Estimates for ideal, clean interfaces

- CoSi(100) [P2₁3]/YGe(001) [Cmcm] junction: ML-estimated r²SCAN+rVV10 interface separation energy 2.27 J/m^2
- V₃Si(111) [Pm3̄n]/ScAl₃(111) [Pm3̄m] junction: ML-estimated r²SCAN+rVV10 interface separation energy 3.23 J/m^2
- Sr₂TiO₄(001) [I4/mmm]/As₂O₅(100) [P2₁2₁2₁] junction: ML-estimated r²SCAN+rVV10 interface separation energy 1.52 J/m^2
- Ir₂Si(001) [Pnma]/TiB(101) [Pnma] junction: ML-estimated r²SCAN+rVV10 interface separation energy 5.38 J/m^2
- Pd₃Sn(111) [Pm3̄m]/BaMg₂P₂(0001) [P3̄m1] junction: ML-estimated r²SCAN+rVV10 (remark: this method failed a lab check: work of separation) interface separation energy 1.46 J/m^2
- Ga₂Se₃(010) [Cc]/SrCN₂(011̄2) [R3̄m] junction: ML-estimated r²SCAN+rVV10 interface separation energy 0.89 J/m^2
- Ta₂GaC(0001) [P6₃/mmc]/Y₅Si₃(101̄0) [P6₃/mcm] junction: ML-estimated r²SCAN+rVV10 interface separation energy 3.78 J/m^2
- Ti₅Si₃(101̄1) [P6₃/mcm]/Sb₂Te₃(0001) [R3̄m] junction: ML-estimated r²SCAN+rVV10 (remark: this method failed a lab check: work of separation) interface separation energy 2.16 J/m^2
- CuAu₃(100) [Pm3̄m]/MgAs₄(100) [P4₁2₁2] junction: ML-estimated r²SCAN+rVV10 (remark: this method failed a lab check: work of separation) interface separation energy 1.4 J/m^2
- PtSi(011) [Pnma]/Fe₃Al(110) [Fm3̄m] junction: ML-estimated r²SCAN+rVV10 interface separation energy 3.12 J/m^2
- Hf₃Te₂(001) [I4/mmm]/K₂Se(110) [Fm3̄m] junction: ML-estimated r²SCAN+rVV10 (remark: this method failed a lab check: work of separation) interface separation energy 0.27 J/m^2
- Ga(010) on LiTaO3(11−20) (lithium niobate structure): ML-estimated r²SCAN+rVV10 (remark: this method failed a lab check: a work of adhesion's change between two substrates) work of interfacial separation per unit area 0.88 J/m^2
- Ru(101̄0) [P6₃/mmc]/TaO₂(110) [P4₂/mnm] junction: ML-estimated r²SCAN+rVV10 interface separation energy 2.44 J/m^2
- Pm-3m TmTl(111) on Cmcm ZrGe2(010): ML-estimated r²SCAN+rVV10 interface separation energy 2.41 J/m^2
- CaO₂H₂(0001) [P3̄m1]/SrF₂(111) [Fm3̄m] junction: ML-estimated r²SCAN+rVV10 interface separation energy 0.39 J/m^2
- BaMoO₃(100) [Pm3̄m]/W(100) [Im3̄m] junction: ML-estimated r²SCAN+rVV10 interface separation energy 3.61 J/m^2